Estimates, from a fitted model

Columns: ML-estimated atomic volume [Å³]; ML-estimated melting point [K]; ML-estimated formation enthalpy per atom [eV/atom]; ML-estimated room-temperature thermal conductivity [W/(cm K)]
La6O12Te: 15.83 2368 -3.4 0.024
SmCo2C2: 12.00 1869 -0.35 0.22
Sr2.91Ca0.09CrN3: 19.17 1536 -1.0 0.022
Ni5Sr: 14.46 1540 -0.09 0.36
LiO7P2Yb: 12.22 1503 -3.0 0.035
IrPtF6: 13.53 702 -1.4 0.030
BFeSe3: 19.11 1068 -0.37 0.036
Ag3FN5O5: 13.53 462 -0.09 0.0077
CuRb3Se12Ta2: 29.1 968 -0.80 0.0072
H3B7Se12: 20.8 578 -0.18 0.057
BCo3H3O6: 8.93 1146 -1.5 0.027
Ti2BO: 10.41 2409 -1.9 0.32
EuH2Si2O6 (Amm2): 11.95 1127 -2.7 0.026
Li0.97Cs0.03ReF6: 14.02 641 -2.5 0.019
Sr5H10C4O18: 10.88 1003 -2.0 0.014
BaCsLuS3 (Cmcm, No. 63): 30.0 1762 -2.2 0.013
CdK2SnTe4: 33.9 997 -0.72 0.0064
H4ILiMoO6: 12.65 597 -1.4 0.012
Cu3Rb2Si: 27.1 855 -0.02 0.26
O3Sr: 13.41 1082 -1.6 0.017
B2Ba3Te6: 34.9 1122 -1.0 0.009
GeSSn: 23.0 816 -0.29 0.057
FHoO3Te: 15.09 1390 -2.7 0.015
LaNi5Sb3 (Cmcm, No. 63): 17.16 1495 -0.53 0.12
Pt2SmV3: 16.82 1859 -0.54 0.059
C16H22Br4F2O2Ca: 11.69 436 -0.34 0.019
BrC9CrF5N: 15.29 667 -0.57 0.022
InLa3MnSe7: 26.1 1522 -1.7 0.009
Ba2Cl2NiO6Se2: 18.16 1229 -1.9 0.013
C3H15Mo3Se4O3 (P-1): 11.79 571 -0.38 0.022
BaNa2NiO8V2: 13.23 1467 -2.4 0.023
AlFe2Lu: 15.69 1527 -0.30 0.11